compound  symmetry  system  functional  remark  result
orthorhombic PtGeO4  Fdd2  -  ML-r²SCAN  -  average linear thermal expansion coefficient at 300 K 4.6 ppm/K
a-Ge14Sb43S43  -  -  ML-r²SCAN  a learned potential made the glass  static dielectric constant 22.2
MgGeO3 (110) [C2/c]/BaAgSb (10-12) [P63/mmc] interface  -  -  ML-r2SCAN+rVV10 with HSE06 band edges  -  VBO (MgGeO3 relative to BaAgSb) -4.40 eV
cubic Ca7Y  Fm-3m  neutral missing Y atom, Y-rich  ML-r²SCAN  -  formation energy E_f 0.89 eV
amorphous 68.4SiO2–17.8Al2O3–13.8Bi2O3 (mol%)  -  -  ML-r²SCAN  a learned potential made the glass  static dielectric constant 7.6
K0.5Ag0.5NbO3/Na0.5Ag0.5TaO3 interface, strained to SrTiO3 (001)  -  -  an ML model of a dielectric-dependent hybrid+SOC  this method failed a lab check  VBO (K0.5Ag0.5NbO3 relative to Na0.5Ag0.5TaO3) 0.03 eV
orthorhombic CsCdBrCl2  Pnma  -  ML-r2SCAN+rVV10  -  predicted bandgap 3.37 eV
rhombohedral Rb2Ag4W18CS38  R-3  Ta substitutional on W  ML-HSE06  further charges may be stable  E(0/-1) - E_VBM 0.26 eV